# Output of a DFT surrogate (not simulated directly)

compound & functional & remark & ε(0) \\
\hline
amorphous In51Ge25Ta16W8 oxide & ML-r2SCAN meta-GGA & a learned potential made the glass & 14.2 \\
Zr0.69Ga0.21Sn0.1O1.9 glass & ML-r2SCAN meta-GGA & a learned potential made the glass & 20.0 \\
In0.37Sn0.36Si0.27O1.81 glass & ML-r2SCAN meta-GGA & a learned potential made the glass & 11.9 \\
Ge0.43Zn0.22Si0.21W0.14O1.92 glass & ML-r2SCAN meta-GGA & a learned potential made the glass & 7.15 \\
amorphous Hf45Si37Ti18 oxide & ML-r2SCAN meta-GGA & a learned potential made the glass & 12.0 \\
aluminum boron oxynitride glass (Al0.7B0.3O1.072N0.285) & ML-r2SCAN meta-GGA & a learned potential made the glass & 7.6 \\
Si0.62In0.2W0.18O2.08 glass & ML-r2SCAN meta-GGA & a learned potential made the glass & 6.25 \\
amorphous Si45Al36La19 oxide & ML-r2SCAN meta-GGA & a learned potential made the glass & 8.9 \\
amorphous Al70Si30 oxynitride with 28% N & ML-r2SCAN meta-GGA & a learned potential made the glass & 8.3 \\
Ti0.5Si0.36Ta0.14O2.07 glass & ML-r2SCAN meta-GGA & a learned potential made the glass & 12.5 \\
Zn0.77Si0.16Zr0.07Ox glass & ML-r2SCAN meta-GGA & a learned potential made the glass & 11.9 \\
Ta0.65Al0.2Nb0.15O2.3 glass & ML-r2SCAN meta-GGA & a learned potential made the glass & 16.0 \\
In0.47Ga0.42Ge0.11O1.55 glass & ML-r2SCAN meta-GGA & a learned potential made the glass & 13.4 \\
Y0.52Ba0.26Hf0.14Ta0.08O1.52 glass & ML-r2SCAN meta-GGA & a learned potential made the glass & 17.4 \\
Al0.6Hf0.28Si0.12O1.7 glass & ML-r2SCAN meta-GGA & a learned potential made the glass & 10.6 \\
amorphous Al64Si26Lu10 oxynitride with 53% N & ML-r2SCAN meta-GGA & a learned potential made the glass & 10.0 \\